Estimates for ideal, clean interfaces

ML-estimated r²SCAN+rVV10 predicts that orthorhombic PtSi (101) grown on orthorhombic YGe (001) has an interface separation energy of 2.15 J/m².
ML-estimated r²SCAN+rVV10 gives cubic LaRu₂ (110) grown on orthorhombic BaB₂Se₆ (001) (remark: this method failed a lab check: work of separation) an interface separation energy of 1.93 J/m².
ML-estimated r²SCAN+rVV10 predicts that tetragonal SrGa₄ (101) grown on B2 HoRh (111) has an interface separation energy of 3.05 J/m².
ML-estimated r²SCAN+rVV10 gives MAX-phase Ti₂GaN (0001) grown on cubic YIr₂ (111) an interface separation energy of 4.23 J/m².
ML-estimated r²SCAN+rVV10 predicts that AgMg (110) deposited on LiTaO₃ (112̄0) (lithium niobate structure) (remark: this method failed a lab check: a work of adhesion's change between two substrates) has a work of interfacial separation per unit area of 1.33 J/m².
ML-estimated r²SCAN+rVV10 predicts that R-3c RhF3(0001) on R-3c TeO3(0001) has an interface separation energy of 3.11 J/m².
ML-estimated r²SCAN+rVV10 predicts that fcc Pt (111) grown on PbFCl-type BaHBr (001) (remark: this method failed a lab check: work of separation) has an interface separation energy of 0.78 J/m².
ML-estimated r²SCAN+rVV10 predicts that hexagonal WC (101̄1) grown on tetragonal SrGa₄ (101) has an interface separation energy of 2.89 J/m².
ML-estimated r²SCAN+rVV10 predicts that B2 TiTc (111) grown on CrB-type TaB (001) has an interface separation energy of 5.07 J/m².
ML-estimated r²SCAN+rVV10 gives trigonal SrMg₂As₂ (101̄1) grown on orthorhombic Ba₂ZnSb₂ (110) an interface separation energy of 0.58 J/m².
ML-estimated r²SCAN+rVV10 predicts that Fd-3m PrPt2(100) on Fm-3m TiN(100) has an interface separation energy of 1.8 J/m².
ML-estimated r²SCAN+rVV10 predicts that Pm-3m MgPd(111) on Pmmn Cu3Sn(021) has an interface separation energy of 2.58 J/m².
ML-estimated r²SCAN+rVV10 predicts that cubic Ti₂C (110) grown on cubic ZnSe₂ (110) (remark: this method failed a lab check: work of separation) has an interface separation energy of 4.05 J/m².
ML-estimated r²SCAN+rVV10 gives tetragonal Zr₃Te (100) grown on P-AuBr (001) (remark: this method failed a lab check: work of separation) an interface separation energy of 2.22 J/m².
ML-estimated r²SCAN+rVV10 gives Fdd2 Y3Ge5(001) on P42/ncm AuI(001) (remark: this method failed a lab check: work of separation) an interface separation energy of 0.32 J/m².
ML-estimated r²SCAN+rVV10 gives trigonal Ti₃O (101̄1) grown on orthorhombic V₂C (110) an interface separation energy of 4.94 J/m².
ML-estimated r²SCAN+rVV10 predicts that Pnma Li3PO4(100) on Pnma TlF3(010) has an interface separation energy of 0.82 J/m².
ML-estimated r²SCAN+rVV10 predicts that TaN (101̄1) (P6̄m2) grown on orthorhombic BaGeO₃ (001) (remark: this method failed a lab check: work of separation) has an interface separation energy of 1.51 J/m².
ML-estimated r²SCAN+rVV10 predicts that hexagonal Nb₃S₄ (101̄0) grown on orthorhombic Ca₃GeO (121) (remark: this method failed a lab check: work of separation) has an interface separation energy of 1.47 J/m².
ML-estimated r²SCAN+rVV10 gives tetragonal Nb₅Ge₃ (110) grown on cubic Laves phase YNi₂ (100) an interface separation energy of 3.5 J/m².
ML-estimated r²SCAN+rVV10 predicts that hexagonal LaZn₅ (112̄1) grown on orthorhombic Mo₂C (111) has an interface separation energy of 3.34 J/m².
ML-estimated r²SCAN+rVV10 predicts that tetragonal W₅Si₃ (100) grown on cubic Ca₃SnO (100) (remark: this method failed a lab check: work of separation) has an interface separation energy of 2.03 J/m².
ML-estimated r²SCAN+rVV10 gives antifluorite Ir₂P (110) grown on fluorite ThO₂ (110) (remark: this method failed a lab check: work of separation) an interface separation energy of 1.77 J/m².
ML-estimated r²SCAN+rVV10 predicts that Pa-3 PdAs2(110) on F-43m CdS(110) (remark: this method failed a lab check: work of separation) has an interface separation energy of 1.01 J/m².
ML-estimated r²SCAN+rVV10 predicts that tetragonal WSi₂ (001) grown on tetragonal Nb₄N₅ (001) has an interface separation energy of 2.15 J/m².
ML-estimated r²SCAN+rVV10 gives W (110) deposited on TaN (101̄1) (ε-TaN structure) (remark: this method has passed no lab check, and failed one on pairs that react) a work of interfacial separation per unit area of 4.29 J/m².
ML-estimated r²SCAN+rVV10 gives cubic RbBr (100) grown on tetragonal Sr₂TiO₄ (001) an interface separation energy of 0.33 J/m².
ML-estimated r²SCAN+rVV10 predicts that tetragonal AlInP₂ (100) [zincblende (110)] grown on cubic ScF₃ (110) has an interface separation energy of 1.37 J/m².
ML-estimated r²SCAN+rVV10 gives cubic ScS (100) grown on cubic Rb₂O (100) (remark: this method failed a lab check: work of separation) an interface separation energy of 0.24 J/m².
ML-estimated r²SCAN+rVV10 gives orthorhombic SrSn (111) grown on rhombohedral NaInS₂ (101̄4) (remark: this method failed a lab check: work of separation) an interface separation energy of 0.69 J/m².
ML-estimated r²SCAN+rVV10 predicts that hexagonal YB₂ (112̄0) grown on hexagonal WC (101̄0) has an interface separation energy of 3.77 J/m².
ML-estimated r²SCAN+rVV10 gives L12 VRh₃ (100) grown on Pu2C3-type Y₂C₃ (100) an interface separation energy of 3.09 J/m².